Within ML-r2SCAN meta-GGA, Zr4NiFe3 (space group Pmm2) is found to have a bulk elastic modulus of 115 GPa.
A dilute In impurity in palladium was studied in ML-r2SCAN meta-GGA, where its E_sol relative to the pure solute element equals -2.00 eV.
Within ML-r²SCAN+rVV10, a-Si₀.₇₈Hf₀.₂₂Ox (remark: a learned potential made the glass) is found to have a modulus of elasticity of 70 GPa.
Within ML-r2SCAN meta-GGA, the (112̄) CaLu₃AlSiO₉ surface (space group P2₁/c) is found to have an energy of oxygen adsorption with the regularized-restored SCAN (r²SCAN) functional of 1.07 eV.